Calculated results with some random noise added

HfZrO4 (Pc), nearest-neighbor pair of a vacant O site and a missing Hf atom, an ordered alloy | approximate HSE06 (remark: v_Hf–v_O(-4) may not be converged; v_Hf–v_O(-6) may not be converged) | -4/-6 level below the conduction band minimum -0.16 eV
rutile GeO2, vacancy of O next to a vacancy of O | approximate HSE06 (remark: at or just beyond a band edge in HSE06) | 0/-2 level relative to the VBM 4.07 eV
InGaZnO4 (P2/m), Ga_Zn-Li_Zn pair, an ordered alloy | approximate HSE06 | binding energy, neutral complex from neutral partners 2.86 eV
wurtzite GaN, single Fe atom replacing Ga paired with the C-on-N substitution at nearest-neighbour distance | approximate HSE06 (remark: C_N–Fe_Ga(+3) has rearranged away from the named sites) | transition level below conduction band (+3/0) 2.9 eV
3C-SiC, complex of O at a site normally held by C and substitutional N on the C site at nearest-neighbour separation | approximate HSE06 | binding energy (positive if they attract) (N_C(+1) + O_C(+1) → N_C–O_C(+2)) -0.31 eV
hexagonal La2O3, +3 state of the interstitial B atom | approximate r2SCAN (remark: The lowest form's or the saddle's largest moves, in the smaller cell and then in HSE06, add up to over 0.8 Å, so HSE06's value is less sure) | migration enthalpy (within the (0 0 1) plane) 1.12 eV
baddeleyite-type HfO2, Sn substituting for Hf as a nearest neighbour of interstitial N | approximate HSE06 (remark: Sn_Hf–N_i(+5) may not be converged) | +5/+3 ionization level above the VBM 0.14 eV
α-Al2O3 (R-3c), Ge occupying one Al site adjacent to the Ge_Al substitutional defect | approximate HSE06 | binding energy in the neutral charge state 0.8 eV